Neural-network predictions for real and hypothetical materials (not first-principles results).

YMgZn2Al2 [P-3m1] was studied in ML-r²SCAN, where its bulk modulus B0 equals 74 GPa.
Within ML-r²SCAN, MoO₆Tl₂ [Pm] is found to have a bulk modulus B0 of 87 GPa.
O₈P₃Rb [P1̄] was studied in ML-r²SCAN+rVV10, where its bulk modulus B0 equals 28 GPa.
Be₂CuNi₃ [P4/mmm] was studied in ML-r²SCAN+rVV10, where its bulk modulus B0 equals 205 GPa.
Au₂In₃ [I4/mmm] was studied in ML-r²SCAN+rVV10, where its bulk modulus B0 equals 78 GPa.
Within ML-r²SCAN, Cu₅Pb₂Sc₈ [I4mm] is found to have a bulk modulus B0 of 80 GPa.
Within ML-GGA-PBEsol, Ir₃Mn₂Ni₃Pd₂Ta₁₀ [P1] is found to have a bulk modulus B0 of 252 GPa.
Within ML-r²SCAN, LaMg7Pt3 [Cmce] is found to have a bulk modulus B0 of 72 GPa.
Within ML-r²SCAN, B₂Ba₃CMn₂Zn₄ [Pc] is found to have a bulk modulus B0 of 45 GPa.
Au₂MoSc₃ [P3̄m1] was studied in ML-r²SCAN, where its bulk modulus B0 equals 118 GPa.
Within ML-r²SCAN+rVV10, BaSrBiAt [R3m] is found to have a bulk modulus B0 of 24 GPa.
Ag₃Au₆Sn [Im3̄m] was studied in ML-r²SCAN, where its bulk modulus B0 equals 122 GPa.
C₄Hf₄NY [I4/mmm] was studied in ML-r²SCAN, where its bulk modulus B0 equals 230 GPa.
NRu₂SiTi [Cmcm] was studied in ML-r²SCAN, where its bulk modulus B0 equals 256 GPa.
Hf3Zr14TaNiRu3 [P-3m1] was studied in ML-r²SCAN, where its bulk modulus B0 equals 117 GPa.
C₂Lu₂SiY₄ [I4/mmm] was studied in ML-r²SCAN, where its bulk modulus B0 equals 78 GPa.